Estimates, from a fitted model

Columns: ML-estimated formation enthalpy [eV atom⁻¹]; ML-estimated highest phonon frequency [THz]; ML-estimated thermal conductivity [W/(m K)]
In2Nb: -0.11 6.71 14.0
CaTa2In2O9: -2.77 25.2 1.93
Ga2CoSe2ClO8: -1.39 27.0 1.77
ErOF: -4.23 15.7 5.3
K2FeO4: -1.48 25.4 1.97
KAl(TiO3)2: -3.16 27.1 3.17
InAg: -0.07 4.35 68
Ta2F: -1.10 10.2 14.8